Rough figures, taken from calculations and perturbed at random

zinc-blende InP, Be on the In sublattice paired with Sn occupying one In site at nearest-neighbour distance
functional: approximate HSE06
binding energy (positive if they attract) (Fermi level at the conduction band's bottom): 0.28 eV